Estimated by a model fitted to DFT

According to estimated r2SCAN+rVV10, Fd-3m YPt2(111) on Pm-3m PrCd(100) has a work of separation of 3.23 J/m².
At the estimated r2SCAN+rVV10 level, hexagonal ZrB<sub>2</sub>(0001) grown on hexagonal TaSi<sub>2</sub>(0001) shows a work of separation of 4.93 J/m².
At the estimated r2SCAN+rVV10 level, P63/mmc Mg(10-10) on P63/mmc MnTe(0001) (remark: this method failed a lab check: work of separation) shows a work of separation of 0.85 J/m².
At the estimated r2SCAN+rVV10 level, monoclinic CoGe(001) grown on trigonal Pr<sub>2</sub>O<sub>2</sub>Se(0001) (remark: this method failed a lab check: work of separation) shows a work of separation of 1.72 J/m².